Rough figures, taken from calculations and perturbed at random

{"formula": "diamond-cubic C", "sg": "Fd-3m", "case": "Al interstitial migration, +3 charge state", "xc": "approximate HSE06", "migration barrier (in all three dimensions) [eV]": 1.73}
{"formula": "bixbyite Sc2O3", "sg": "Ia-3", "case": "Co interstitial migration, +3 charge state", "xc": "approximate r2SCAN", "remark": "r2SCAN's barrier changed by -0.30 eV from the smaller supercell to the larger, so it may not be converged in the cell's size; At the highest saddle the closed shell isn't the lowest electronic state; If the spin changes on the way, to 2 unpaired electrons, the barrier in r2SCAN in the smaller cell could be as low as 2.16 eV; If the spin changes on the way, to 4 unpaired electrons, the barrier in r2SCAN could be as low as 2.07 eV; If the spin changes on the way, to 4 unpaired electrons, the barrier in HSE06 could be as low as 1.94 eV", "migration barrier (in all three dimensions) [eV]": 2.8}